crystal & theory & remark & result \\
\hline
amorphous GeSbSeS (atomic ratio Ge:Sb:Se:S = 25:36:24:15) & ML-r2SCAN+rVV10 & a learned potential made the glass & density 5.01 g/cm³ \\
MoLaCo glass (atomic ratio Mo:La:Co = 47:33:20) & ML-DFT-r2SCAN & a learned potential made the glass & formation energy 0.26 eV/atom \\